Estimates for ideal, clean interfaces

trigonal PdTe₂(0001)/cubic Pd(100) interface by ML-estimated r2SCAN+rVV10 -> work of separation 2.46 J m-2
orthorhombic ZrSi₂(010)/rhombohedral Sb₂Te₃(0001) interface by ML-estimated r2SCAN+rVV10 (remark: this method failed a lab check: work of separation) -> work of separation 1.81 J m-2
Pnma MoO3(100) on F-43m AgI(110) by ML-estimated r2SCAN+rVV10 -> work of separation 0.18 J m-2
P21/c Ca3WO6(001) on Pmc21 AlInN2(100) [wurtzite (11-20)] by ML-estimated r2SCAN+rVV10 -> work of separation 2.85 J m-2